# Output of a DFT surrogate for materials that may not exist (not calculations)

Compound & Space group & Method & Ionization energy [eV] \\
\hline
(1 0 0)-oriented ZrAs$_8$O$_{18}$ surface & C2/c & ML-r2SCAN & 7.06 \\